Surrogate-model predictions

With surrogate HSE06, we obtain for a single C interstitial adjacent to one Ru atom in place of a host Si atom in 4H-SiC a binding energy of the complex formed via Ru_Si(+1) + C_i(+1) → Ru_Si–C_i(+2) of 1.23 eV. Calculations on interstitial Cl next to interstitial N in cubic Y2O3 with ML-predicted HSE06 yield a fixed-charge binding energy (q = -2) of 0.21 eV. With surrogate HSE06, we obtain for a nearest-neighbor pair of Nb at a Ga site and Be on the Ga site in wurtzite GaN [P63mc] an energy lowering upon pairing, Be_Ga(-1) + Nb_Ga(0) → Be_Ga–Nb_Ga(-1) of 0.17 eV. With ML-HSE06, we obtain for the Lu_Ga-P_O complex in β-Ga2O3 a pair binding energy (Lu_Ga(0) + P_O(+5) → Lu_Ga–P_O(+5)) of -0.06 eV. Calculations on substitutional Sn on the Si site paired with substitutional Ag on the Si site at nearest-neighbour distance in α-quartz SiO2 with ML-estimated HSE06 yield a binding energy (positive if they attract) (between neutral defects) of 0.48 eV. Calculations on the Lu_Hf-O_i complex in monoclinic HfO2 with ML-predicted HSE06 yield a binding energy (positive if they attract) (between neutral defects) of 1.04 eV. With ML-predicted HSE06, we obtain for a single Ca atom replacing Zr in the first coordination shell of a single Se atom replacing O in Hf0.5Zr0.5O2 in hafnia's polar orthorhombic form, with Hf and Zr in alternate (001) planes an energy gain upon Ca_Zr(0) + Se_O(+4) → Ca_Zr–Se_O(+4) of 2.49 eV. Calculations on a nearest-neighbor pair of beryllium in place of one hafnium atom and aluminum in place of one silicon atom in HfSiO4 [I41/amd] with surrogate HSE06 yield an association energy for Al_Si(-1) + Be_Hf(-2) → Al_Si–Be_Hf(-3) of -0.45 eV.